Surrogate-model predictions

formula  symmetry  system  method  remark  result
c-silicon  -  Si interstitial paired with the Li interstitial  ML-estimated HSE06  shallow levels aren't counted  transition level above valence band (0/-1) 0.88 eV
4H-SiC  P63mc  Ag on C's site next to Sb on Si's site  ML-HSE06  shallow levels aren't counted  transition level above valence band (-1/-2) 2.22 eV